Estimates for ideal, clean interfaces

## Fm-3m Mg2Si(111) on Cc Ga2Se3(010)
ML-r2SCAN+rVV10 results
interfacial work of separation: 0.9 J/m^2

## B2 TmTl (111) with a body-centered cubic Nb (110) overlayer
ML-r2SCAN+rVV10 results
interfacial work of separation: 2.6 J/m^2

## Ce(111) on HfO2(−111) (baddeleyite structure)
ML-r2SCAN+rVV10 results
remark: this method failed a lab check: a work of adhesion's change between two substrates
interfacial work of separation: 1.9 J/m^2

## face-centered cubic Ac (111) with a hexagonal MgB₂ (0001) overlayer
ML-r2SCAN+rVV10 results
interfacial work of separation: 3.7 J/m^2

## Pm-3m TmAu(111) on P63/mmc MnTe(10-12)
ML-r2SCAN+rVV10 results
remark: this method failed a lab check: work of separation
interfacial work of separation: 1.6 J/m^2

## rhombohedral MgPSe₃ (0001) with a monoclinic Pt₃Si (110) overlayer
ML-r2SCAN+rVV10 results
remark: this method failed a lab check: work of separation
interfacial work of separation: 0.7 J/m^2

## cubic Co₃O₄ (100) with a tetragonal Ba₂SnO₄ (001) overlayer
ML-r2SCAN+rVV10 results
interfacial work of separation: 1.7 J/m^2

## hexagonal InGaO₃ (0001) with a CrB-type NiB (010) overlayer
ML-r2SCAN+rVV10 results
remark: this method failed a lab check: work of separation
interfacial work of separation: 0.9 J/m^2

## orthorhombic SrSi₆N₈ (100) with a cubic LaS (100) overlayer
ML-r2SCAN+rVV10 results
remark: this method failed a lab check: work of separation
interfacial work of separation: 1.8 J/m^2

## cubic GeTe (110) with a rhombohedral LiPb (11-20) overlayer
ML-r2SCAN+rVV10 results
remark: this method failed a lab check: work of separation
interfacial work of separation: 0.7 J/m^2

## monoclinic In₂Ge₂O₇ (010) with a hexagonal NiSb (10-10) overlayer
ML-r2SCAN+rVV10 results
remark: this method failed a lab check: work of separation
interfacial work of separation: 0.8 J/m^2

## cubic CoSi (100) with a cubic RuAl (110) overlayer
ML-r2SCAN+rVV10 results
interfacial work of separation: 4.2 J/m^2

## cubic YH₂ (111) with a hexagonal TaSi₂ (0001) overlayer
ML-r2SCAN+rVV10 results
interfacial work of separation: 2.4 J/m^2

## Ti(0001) on Y2SiO5(001) (X2 oxyorthosilicate structure)
ML-r2SCAN+rVV10 results
remark: this method failed a lab check: a work of adhesion's change between two substrates
interfacial work of separation: 1.8 J/m^2

## Pnma ScAlO3(100) on Fd-3m ZnAl2O4(110)
ML-r2SCAN+rVV10 results
interfacial work of separation: 1.8 J/m^2

## cubic TlBr (110) with a hexagonal Zr₅Al₃C (10-10) overlayer
ML-r2SCAN+rVV10 results
remark: this method failed a lab check: work of separation
interfacial work of separation: 0.9 J/m^2

## rhombohedral KYS₂ (0001) with an orthorhombic FeAl₆ (111) overlayer
ML-r2SCAN+rVV10 results
remark: this method failed a lab check: work of separation
interfacial work of separation: 0.2 J/m^2

## rhombohedral KSmS₂ (10-14) with a cubic Pd₁₆S₇ (110) overlayer
ML-r2SCAN+rVV10 results
remark: this method failed a lab check: work of separation
interfacial work of separation: 1.2 J/m^2

## P213 PtAl(111) on Im-3m Fe(110)
ML-r2SCAN+rVV10 results
interfacial work of separation: 3.4 J/m^2

## cubic PbS (110) with an orthorhombic Cu₂GeTe₃ (121) overlayer
ML-r2SCAN+rVV10 results
remark: this method failed a lab check: work of separation
interfacial work of separation: 0.4 J/m^2

## hexagonal LaCu₂ (0001) with a 3C-Ag (100) overlayer
ML-r2SCAN+rVV10 results
interfacial work of separation: 2.2 J/m^2

## tetragonal LaOF (100) with a monoclinic Cu₂SiS₃ (010) overlayer
ML-r2SCAN+rVV10 results
interfacial work of separation: 0.6 J/m^2

## tetragonal ZnCN₂ (110) with an antifluorite Ir₂P (100) overlayer
ML-r2SCAN+rVV10 results
remark: this method failed a lab check: work of separation
interfacial work of separation: 1.3 J/m^2

## monoclinic VS₄ (11-1) with a tetragonal NbP (103) overlayer
ML-r2SCAN+rVV10 results
remark: this method failed a lab check: work of separation
interfacial work of separation: 0.7 J/m^2